Compound  Method  Remark  Density [g/cm³]
amorphous Bi0.38In0.24Zn0.23Al0.15O1.385  ML-r2SCAN+rVV10  a learned potential made the glass  7.0
amorphous Nb52Ti43Sc5 oxide  ML-r2SCAN+rVV10  a learned potential made the glass  4.2